Gd4B2Pb5 (Immm, no. 71) by ML-r²SCAN+rVV10 -> speed of sound (transverse waves) 1.8 km/s
scandium manganese carbide Sc3MnC3 (Cmcm, no. 63) by ML-r2SCAN -> speed of sound (transverse waves) 4.5 km/s
YTa2Cu6Pd (P63/mmc) by ML-r2SCAN -> speed of sound (transverse waves) 2.4 km/s
magnesium gold germanide MgAu2Ge (P2_1/m, no. 11) by ML-r2SCAN -> speed of sound (transverse waves) 1.3 km/s
intermetallic TbAuGa (Imm2, no. 44) by ML-r2SCAN -> speed of sound (transverse waves) 2.1 km/s
intermetallic TaIr3Al2 (P4/mmm, no. 123) by ML-r2SCAN -> speed of sound (transverse waves) 3.1 km/s
palladium scandium telluride PdScTe2 (P-42_1m, no. 113) by ML-r²SCAN+rVV10 -> speed of sound (transverse waves) 1.8 km/s
praseodymium ruthenium silicide PrRu2Si2 (I4/mmm, no. 139) by ML-r2SCAN -> speed of sound (transverse waves) 3.4 km/s